Estimates, from a fitted model

Columns: ML-estimated Young's modulus E [GPa]; ML-estimated incompressibility [gigapascals]; ML-estimated hardness [GPa]
ordered Sr0.5Ca0.5O (C2/m), 164, 101, 5.4
HfTaTiVN5O, 278, 213, 11.9
Mo3Pt2O, 310, 318, 9.2
Cd2.99Y0.01Sb0.9Bi1.1, 31.3, 43.5, 0.84
Ga15Sn, 65, 60, 2.36
FeC0.92Si0.08 (Fm-3m), 313, 222, 14.6
NdGaSi2O7, 162, 137, 9.6
Sr2CaB2O6, 108, 87, 5.6
Zr2Nd3Os3CO13, 145, 149, 8.6
Gd0.1001Eu0.567Yb0.667Lu0.667Si2O7 (C2/m), 174, 145, 10.2
Cd13Ir3, 91, 82, 2.41
Ta0.26V0.74C (Fm-3m), 476, 299, 31.9
NdDy2NbO7 (Cmcm), 195, 141, 8.5
Dy3Ta0.79Nb0.21O7, 205, 148, 8.9
Zr2.7Ni2Sn0.3, 145, 132, 9.0
thulium orthotantalate (TmTaO4) (C2/c), 198, 179, 5.0
Ta0.33Pd0.165Fe0.055Al0.45, 259, 184, 10.0
InB, 118, 93, 4.99
GaFe3Li, 133, 102, 5.3
Gd0.4Lu1.6O3, 190, 155, 10.0
AlSn, 70, 56, 2.09
Ti2Ge2O7, 143, 95, 8.2
LuNi1.8Li0.2Ge2, 129, 122, 5.4
HfNbCoTiVC5, 379, 262, 18.9
Ta1.71Nb3.29Si3, 313, 204, 13.8
P2Nb3Si4, 285, 182, 9.9
Pr3Ni2Ga2P3, 128, 98, 5.7
Mn2.28Er0.12Ga, 170, 118, 6.8
Ta0.3Fe0.7, 277, 231, 17.2
Al6Zn3Mo2O18, 140, 105, 7.9
La2B2Rh, 107, 90, 7.0
Zr0.6Ti0.4B2, 539, 237, 23.2